- hexagonal Al6Ag5O15F3 (space group P6_3/m): ML-r²SCAN shifted to the HSE06 gap absorption threshold for vertical transitions at α = 10 μm⁻¹ 2.56 eV
- BeZnSi2As4 (space group I-4): ML-r²SCAN shifted to the HSE06 gap absorption threshold for vertical transitions at α = 10 μm⁻¹ 2.95 eV
- monoclinic TiNpBr6 (space group C2/m): ML-r²SCAN+U+rVV10 shifted to the HSE06 gap absorption threshold for vertical transitions at α = 10 μm⁻¹ 2.14 eV
- orthorhombic CaPSi4O11 (space group Pna2_1): ML-r²SCAN+U shifted to the HSE06 gap absorption threshold for vertical transitions at α = 10 μm⁻¹ 6.75 eV
- tetragonal In4Na5I9 (space group I4/mmm): ML-r²SCAN+rVV10 shifted to the HSE06 gap absorption threshold for vertical transitions at α = 10 μm⁻¹ 2.69 eV
- orthorhombic InScO3 (space group Pna2_1): ML-r²SCAN shifted to the HSE06 gap absorption threshold for vertical transitions at α = 10 μm⁻¹ 5.22 eV
- triclinic TlK3F6 (space group P-1): ML-r²SCAN shifted to the HSE06 gap absorption threshold for vertical transitions at α = 10 μm⁻¹ 6.46 eV
- monoclinic BiLaTl2Te4 (space group P2/m): ML-r²SCAN shifted to the HSE06 gap + SOC absorption threshold for vertical transitions at α = 10 μm⁻¹ 1.44 eV
- triclinic CuMg2As2O8 (space group P-1): ML-r²SCAN shifted to the HSE06 gap absorption threshold for vertical transitions at α = 10 μm⁻¹ 5.16 eV
- monoclinic BiLa2Tl3S6 (space group C2/m): ML-r²SCAN+rVV10 shifted to the HSE06 gap absorption threshold for vertical transitions at α = 10 μm⁻¹ 2.99 eV
- tetragonal Li2Rb2SeS (space group P4mm): ML-r²SCAN+rVV10 shifted to the HSE06 gap absorption threshold for vertical transitions at α = 10 μm⁻¹ 4.50 eV
- hexagonal CuSc3GeS7 (space group P6_3): ML-r²SCAN shifted to the HSE06 gap absorption threshold for vertical transitions at α = 10 μm⁻¹ 3.18 eV
- rhombohedral Th3SbAs3 (space group R3c): ML-r²SCAN shifted to the HSE06 gap absorption threshold for vertical transitions at α = 10 μm⁻¹ 1.22 eV
- rhombohedral Sc2Mg3Te6 (space group R3): ML-r²SCAN+rVV10 shifted to the HSE06 gap absorption threshold for vertical transitions at α = 10 μm⁻¹ 2.56 eV
- Ba2Lu4Te2Mo4O23 (space group P-1): ML-r²SCAN+rVV10 shifted to the HSE06 gap absorption threshold for vertical transitions at α = 10 μm⁻¹ 4.42 eV
- orthorhombic Ag2LiNaI4 (space group I222): ML-r²SCAN+rVV10 shifted to the HSE06 gap absorption threshold for vertical transitions at α = 10 μm⁻¹ 4.33 eV
- Cs2NiAs2 (space group Cmcm): ML-r²SCAN+rVV10 shifted to the HSE06 gap absorption threshold for vertical transitions at α = 10 μm⁻¹ 2.19 eV
- SrAl6In3SnF31 (space group P4/mmm): ML-r²SCAN shifted to the HSE06 gap absorption threshold for vertical transitions at α = 10 μm⁻¹ 6.54 eV
- orthorhombic Ag2TlF3 (space group Cmc2_1): ML-r²SCAN shifted to the HSE06 gap absorption threshold for vertical transitions at α = 10 μm⁻¹ 3.94 eV
- MnP2F2 (space group C2/m): ML-r²SCAN+rVV10 shifted to the HSE06 gap absorption threshold for vertical transitions at α = 10 μm⁻¹ 2.96 eV
- triclinic C8H18BrNO2SZn (space group P-1): ML-r²SCAN+rVV10 shifted to the HSE06 gap absorption threshold for vertical transitions at α = 10 μm⁻¹ 6.20 eV
- monoclinic Te3H8N4O2 (space group P2_1/c): ML-r²SCAN+rVV10 shifted to the HSE06 gap absorption threshold for vertical transitions at α = 10 μm⁻¹ 3.15 eV
- CdGa2SiP4 (space group I-42m): ML-r²SCAN shifted to the HSE06 gap absorption threshold for vertical transitions at α = 10 μm⁻¹ 3.14 eV
- monoclinic ScBiCs2Te4 (space group C2/m): ML-r²SCAN+rVV10 shifted to the HSE06 gap absorption threshold for vertical transitions at α = 10 μm⁻¹ 2.27 eV
- rhombohedral PbZrB2O6 (space group R-3): ML-r²SCAN shifted to the HSE06 gap absorption threshold for vertical transitions at α = 10 μm⁻¹ 5.70 eV
- SrCaGe2N4 (space group I-4): ML-r²SCAN shifted to the HSE06 gap absorption threshold for vertical transitions at α = 10 μm⁻¹ 4.60 eV
- monoclinic CrNa2Br4 (space group C2/c): ML-r²SCAN+U shifted to the HSE06 gap absorption threshold for vertical transitions at α = 10 μm⁻¹ 5.10 eV
- orthorhombic lithium stannate (space group Cmc2_1): ML-r²SCAN shifted to the HSE06 gap absorption threshold for vertical transitions at α = 10 μm⁻¹ 4.88 eV
- monoclinic ZnNi3Na4O8 (space group C2/m): ML-r²SCAN+U shifted to the HSE06 gap absorption threshold for vertical transitions at α = 10 μm⁻¹ 2.77 eV
- monoclinic C6H8BrCuN2 (space group C2/c): ML-r²SCAN+rVV10 shifted to the HSE06 gap absorption threshold for vertical transitions at α = 10 μm⁻¹ 2.79 eV
- monoclinic Mo3V2O14 (space group C2): ML-r²SCAN+rVV10 shifted to the HSE06 gap absorption threshold for vertical transitions at α = 10 μm⁻¹ 3.63 eV
- monoclinic Al2TiK2Se6 (space group C2/m): ML-r²SCAN+rVV10 shifted to the HSE06 gap absorption threshold for vertical transitions at α = 10 μm⁻¹ 1.86 eV